Approximate values from a learned model for known or invented materials (not first-principles results).

BiGe8O7 [Cmmm, no. 65], V_O migration, path: the easiest by ML-r2SCAN on a learned potential's paths => migration energy barrier 0.8 eV
titanium monosilicide [Pnma, no. 62], Si_i migration, path: the easiest by ML-r2SCAN on a learned potential's paths => migration energy barrier 0.8 eV
Cd3BeSb2Te7 [R3m, no. 160], Te_i migration, path: the easiest by ML-HSE06 on a learned potential's paths => migration energy barrier 0.3 eV
CaFe2O4-type strontium scandate, V_O migration, ion charge: -2, path: the easiest by ML-r2SCAN on a learned potential's paths => migration energy barrier 0.7 eV